| Formula | Method | Remark | Schottky barrier to the conduction band [eV] |
|---|---|---|---|
| hexagonal TaSi2 (10-10) deposited on rhombohedral LaCuO2 (01-12) | ML-r2SCAN+rVV10 with HSE06 band edges | this method failed a lab check | 1.16 |
| orthorhombic BaPd (010) deposited on cubic ZrO2 (110) | ML-r2SCAN+rVV10 with HSE06 band edges | this method failed a lab check | 0.88 |
| orthorhombic CuSe2 (010) deposited on tetragonal SrHBr (001) | ML-r2SCAN+rVV10 with HSE06 band edges | this method failed a lab check | 3.12 |
| orthorhombic TiGe2 (001) deposited on cubic Ag2MoO4 (111) | ML-r2SCAN+rVV10 with HSE06 band edges | this method failed a lab check | 1.40 |
| Cmcm TaB(111) on P4/nmm LaOCl(001), fit 2 | ML-r2SCAN+rVV10 with HSE06 band edges | this method failed a lab check | 1.48 |
| orthorhombic PtSi (100) deposited on hexagonal ZnO (11-20) | ML-r2SCAN+rVV10 with HSE06 band edges | this method failed a lab check | 0.04 |
| cubic FeCo (110) deposited on orthorhombic SrBi2Ta2O9 (100) | ML-r2SCAN+rVV10 with HSE06 band edges | this method failed a lab check | 0.95 |
| cubic HoHg (110) deposited on cubic HfO2 (111) | ML-r2SCAN+rVV10 with HSE06 band edges | this method failed a lab check; 4f levels left out | 0.97 |
| monoclinic Ta2Se3 (10-1) deposited on orthorhombic Ca2Al2O5 (010) | ML-r2SCAN+rVV10 with HSE06 band edges | this method failed a lab check | 2.07 |
| hexagonal TaB2 (10-11) deposited on cubic La2Zr2O7 (110) | ML-r2SCAN+rVV10 with HSE06 band edges | this method failed a lab check | 1.84 |
| hexagonal ScB2 (0001) deposited on cubic SrF2 (110), coincidence cell 4 | ML-r2SCAN+rVV10 with HSE06 band edges | this method failed a lab check | 2.06 |
| I4/mmm ZrH2(101) on P-4m2 Ga2AsP(100) [zincblende (110)], fit 2 | ML-r2SCAN+rVV10 with HSE06 band edges | this method failed a lab check | 0.91 |
| cubic ThSe (100) deposited on tetragonal Si3Ge (110) [diamond structure (100)] | ML-r2SCAN+rVV10 with HSE06 band edges | this method failed a lab check | 0.53 |
| hexagonal Ti2AlC (0001) deposited on tetragonal LuVO4 (100) | ML-r2SCAN+rVV10 with HSE06 band edges | this method failed a lab check | 0.42 |
| monoclinic HfTe3 (10-1) deposited on orthorhombic Y3GaO6 (110) | ML-r2SCAN+rVV10 with HSE06 band edges | this method failed a lab check | 2.80 |
| orthorhombic TiSi (110) deposited on tetragonal Zr3GeO8 (101) | ML-r2SCAN+rVV10 with HSE06 band edges | this method failed a lab check | 1.52 |